ML-r²SCAN+rVV10 predicts that Cu3GeTe4 [I-42m] has a Drude plasma frequency of 3.2 eV.

ML-r²SCAN gives tetragonal Sc4TiCo5 [P4/mmm, No. 123] a Drude plasma frequency of 3.8 eV.

ML-r²SCAN gives monoclinic Ca5Ge5Si2 [C2/m, No. 12] a Drude plasma frequency of 3.0 eV.

ML-r²SCAN gives orthorhombic Sc2Pd3 [Cmcm, No. 63] a Drude plasma frequency of 4.1 eV.

ML-r²SCAN gives monoclinic Cu2PtGa [P21/m, No. 11] a Drude plasma frequency of 6.5 eV.

ML-r²SCAN gives orthorhombic PdV6W5 [Immm, No. 71] a Drude plasma frequency of 4.5 eV.

ML-r²SCAN predicts that monoclinic V2Be5AlB2 [C2/m, No. 12] has a Drude plasma frequency of 3.3 eV.

ML-r²SCAN predicts that tetragonal Zr2TiAu4 [I4/mmm, No. 139] has a Drude plasma frequency of 3.1 eV.

ML-r²SCAN predicts that Hf2ScAl6Cu8 [Cmmm] has a Drude plasma frequency of 4.0 eV.

ML-r²SCAN predicts that tetragonal Ta4Nb3Ga2C3 [I-4, No. 82] has a Drude plasma frequency of 2.8 eV.

ML-r²SCAN predicts that tetragonal CaPd2Al2 [I4/mmm, No. 139] has a Drude plasma frequency of 6.1 eV.

ML-r²SCAN predicts that tetragonal Mg2TaRu5B2 [P4/mbm, No. 127] has a Drude plasma frequency of 3.9 eV.

ML-r²SCAN predicts that hexagonal LaNi3Pt2 [P6/mmm, No. 191] has a Drude plasma frequency of 4.2 eV.

ML-r²SCAN gives HfZrTaZn2Ir4 [P4/mmm] a Drude plasma frequency of 4.7 eV.

ML-r²SCAN gives Ti2N [Pnnm] a Drude plasma frequency of 3.7 eV.

ML-r²SCAN predicts that tetragonal TiRh6Ga [P4/mmm, No. 123] has a Drude plasma frequency of 4.8 eV.

ML-r²SCAN predicts that rhombohedral Ag3Au8Ga2 [R-3m, No. 166] has a Drude plasma frequency of 6.4 eV.

ML-r²SCAN predicts that ScPdCd4 [Cmcm] has a Drude plasma frequency of 4.2 eV.

ML-r²SCAN predicts that hexagonal Ta4InN3 [P63/mmc, No. 194] has a Drude plasma frequency of 3.3 eV.

ML-r²SCAN gives Mg3PdGa12 [P4/mmm] an intraband plasma energy at the r2SCAN level of 8.0 eV.

ML-r²SCAN+rVV10 gives La6Bi2Te3Se [I-4m2] a Drude plasma frequency of 3.1 eV.

ML-r²SCAN gives Y4Rh4Al [C2/m] a Drude plasma frequency of 3.0 eV.

ML-r²SCAN gives trigonal MnV2Fe2Ni6Pt4 [P3, No. 143] a Drude plasma frequency of 2.6 eV.

ML-r²SCAN predicts that monoclinic Mg2Pd8B [C2/m, No. 12] has a Drude plasma frequency of 4.3 eV.